ML-DFT (PBEsol) gives a (0 0 1)-oriented InGa7(BF4)8 surface (I-42m) a surface formation energy of 0.03 J/m^2.

ML-r2SCAN+rVV10 gives the (012) surface of Ti6ON2 (Pnnm) a surface formation energy of 2.79 J/m^2.

ML-r2SCAN meta-GGA gives a (0 0 1)-oriented InSiS3 surface (P1) a surface formation energy of 0.09 J/m^2.

ML-r2SCAN+rVV10 predicts that the (01-14) face of cobalt carbide (CoC4) (P-3m1) has a surface formation energy of 1.01 J/m^2.

ML-r2SCAN+rVV10 predicts that a (2 0 -3)-oriented InAs3Se6 surface (P2_1/m) has a surface formation energy of 0.24 J/m^2.

ML-r2SCAN+rVV10 gives the (20-21) face of cesium sodium indium phosphide (Cs2NaInP2) (P6_3/mcm) a surface formation energy of 0.39 J/m^2.

ML-r2SCAN meta-GGA predicts that a (1 0 0)-oriented intermetallic Sr4RhBi surface (C2/c) has a surface formation energy of 0.44 J/m^2.

ML-r2SCAN+rVV10 gives a (1 1 1)-oriented intermetallic YIr surface (Cmcm) a surface formation energy of 1.57 J/m^2.

ML-r2SCAN meta-GGA predicts that a (0 0 1)-oriented intermetallic RaRhAl4 surface (Cmcm) has a surface formation energy of 0.66 J/m^2.

ML-r2SCAN meta-GGA gives the (100) surface of LaZnSi3 (I4mm) a surface formation energy of 0.70 J/m^2.

ML-r2SCAN+rVV10 predicts that the (100) surface of Sr9(ClO4)2F16 (P2221) has a surface formation energy of 0.58 J/m^2.

ML-r2SCAN meta-GGA gives a (2 1 1)-oriented zinc-blende ZnTe surface a surface formation energy of 0.50 J/m^2.